| Crystal | Symmetry | System | Theory | Remark | Result |
|---|---|---|---|---|---|
| BaSrLa4Se6 | P-4 | - | ML-r2SCAN+rVV10 | - | E<sub>form</sub> -2.27 eV/atom |
| NaTiOF<sub>3</sub>(101) slab | Ama2, #40 | from the bulk band edges | ML-HSE | - | VBM depth below vacuum 8.98 eV |
| Ag<sub>6</sub>Ge<sub>2</sub>SbO | P-31m, #162 | - | ML-r²SCAN | - | predicted E<sub>g</sub> 0.00 eV |
| pyrite-type PtAs<sub>2</sub>(110) on a rhombohedral Bi<sub>2</sub>GeTe<sub>4</sub>(0001) substrate | - | - | ML-r2SCAN+rVV10 with HSE06 band edges | - | E<sub>v</sub>(film) - E<sub>v</sub>(substrate) 0.13 eV |
| crystalline BeWC<sub>2</sub>/amorphous HfO<sub>2</sub> | - | - | ML-r²SCAN | a learned potential made the glass | unrelaxed work of separation 2.04 J/m^2 |
| amorphous Ni<sub>77</sub>Ta<sub>11</sub>P<sub>7</sub>Zr<sub>5</sub> | - | - | ML-r²SCAN | a learned potential made the glass | formation energy per atom -0.23 eV/atom |
| UTiS<sub>5</sub> | Pbcm, #57 | - | ML-r2SCAN+U | - | shear modulus of elasticity 30.7 GPa |
| LiMg<sub>2</sub>ZnInO<sub>5</sub> | P1, #1 | - | ML-r²SCAN | - | average electron effective mass 0.36 m₀ |
| Ga<sub>4</sub>Y<sub>2</sub>O<sub>9</sub> | P-3c1, #165 | vacant oxygen site | ML-DD-RSH-CAM | further charges may be stable | (+/0) level relative to the valence band maximum 4.66 eV |
| LiZn<sub>2</sub>ScS<sub>4</sub> | P-3m1, #164 | - | ML-r²SCAN | without LO-TO splitting | highest phonon wavenumber at q = 0 (without LO–TO splitting) 397 1/cm |
| Na<sub>8</sub>Ca<sub>6</sub>Si<sub>3</sub>GeP<sub>12</sub> | I4/mmm, #139 | - | ML-HSE | - | predicted E<sub>g</sub> 1.39 eV |
| CsLi<sub>3</sub>Y<sub>2</sub>S<sub>5</sub> | Cmcm, #63 | - | ML-r²SCAN | - | shear modulus of elasticity 29.2 GPa |
| PF<sub>3</sub> | P4/nmm, #129 | - | ML-r2SCAN+rVV10 | - | average electron effective mass 1.03 m₀ |
| cubic CoSi(110) deposited on cubic Fe(100) | - | - | ML-r2SCAN+rVV10 | this method failed a lab check | ideal work of separation (W<sub>sep</sub>) 3.86 J/m^2 |
| face-centered cubic Pt | - | isolated V impurity | ML-r²SCAN | - | solution energy E<sub>sol</sub> (elemental solute reference) -2.62 eV |
| Ga2SbAs | I-42d | Si on Ga's site, in the growth that favours it most | ML-r2SCAN+rVV10 with HSE06 band edges | further charges may be stable | midgap formation energy 0.72 eV |
| monoclinic Nb<sub>6</sub>C<sub>5</sub>(021) deposited on cubic BaS(100) | - | - | ML-r2SCAN+rVV10 | this method failed a lab check | ideal work of separation (W<sub>sep</sub>) 1.12 J/m^2 |
| OsTc<sub>7</sub>N<sub>4</sub>(10-12) slab | P6<sub>3</sub>/mmc, #194 | - | ML-r²SCAN | - | E<sub>vac</sub> − E<sub>F</sub> 4.83 eV |
| orthorhombic PtSi(100)/orthorhombic Ge<sub>2</sub>ON<sub>2</sub>(110) | - | - | ML-r2SCAN+rVV10 with HSE06 band edges | this method failed a lab check | n-SBH 1.62 eV |
| amorphous Si48Ga36Zr16 oxide | - | - | ML-r2SCAN+rVV10 | a learned potential made the glass | density (d) 3.52 g/cm^3 |
| Cu5GeS5 | C2/m | - | ML-GGA-PBEsol | - | room-temperature resistivity 45.5 uOhm cm |
| Rb<sub>2</sub>Cd<sub>3</sub>Ni<sub>5</sub>S<sub>3</sub>O<sub>21</sub> | P2<sub>1</sub>/c, #14 | - | ML-HSE | - | optical permittivity ε<sub>opt</sub> 3.13 |
| alpha-BaCu<sub>4</sub>S<sub>3</sub>(100) slab | - | from the bulk band edges | ML-HSE | - | VBM depth below vacuum 4.11 eV |
| Y<sub>6</sub>Ge<sub>3</sub>Sb<sub>2</sub>Ru<sub>3</sub>Au<sub>2</sub>O<sub>32</sub> | C2, #5 | - | ML-r²SCAN | - | average electron effective mass 12.8 m₀ |